Estimates, from a fitted model

# ML-estimated Debye temperature Θ_D [K]; ML-estimated highest optical mode frequency [wavenumbers]; ML-estimated modulus of compression [GPa]
orthorhombic AgScSrTe3 (Cmcm) is 188 200 41.2
orthorhombic B4DyV (Pbam) is 802 870 212
Al1.88Sb0.12O3 is 806 900 195
BFe2Mn is 560 590 206
Au2Co3F14Rb2 is 233 600 35.3
HoAlZn14 is 360 300 88
AlCrTa is 405 410 179
FeHfRh is 294 260 183